# A fitted model's guesses for materials that may not exist

With ML-r2SCAN with HSE06's shift, we obtain for amorphous Nb58Ni42 oxide (remark: a learned potential made the glass; this method failed a lab check) a predicted optical gap E_opt from Tauc extrapolation of 4.1 eV.

Calculations on ZrRhCa in Cmcm, #63 with ML-DFT-r2SCAN yield a predicted energy gap of 0.0 eV.